gallium sesquiselenide (Ga2Se3) (space group Cmc21), (100) surface, from the bulk band edges / ML-HSE06 / VBM depth below vacuum: 6.28 eV
PdCaF6 (space group R-3), (10-11) surface, from the bulk band edges / ML-HSE06 / VBM depth below vacuum: 10.53 eV
Sr3Ge2O7 (space group I4/mmm), (001) surface, from the bulk band edges / ML-HSE06 / VBM depth below vacuum: 4.65 eV
C17H17ClN2O (space group P-1), (010) surface, from the bulk band edges / ML-r2SCAN+rVV10 / VBM depth below vacuum: 5.21 eV
MgCa2As2 (space group Cmc21), (010) surface, from the bulk band edges / ML-HSE06 / VBM depth below vacuum: 3.60 eV
bismuth iron oxide (BiFeO3) (space group Pnma), (001) surface, from the bulk band edges / ML-r2SCAN / VBM depth below vacuum: 5.33 eV
SnInS3 (space group P-31m), (0001) surface, from the bulk band edges / ML-HSE06 / VBM depth below vacuum: 6.35 eV
Nb2TiZnO8 (space group Cm), (001) surface, from the bulk band edges / ML-r2SCAN / VBM depth below vacuum: 7.17 eV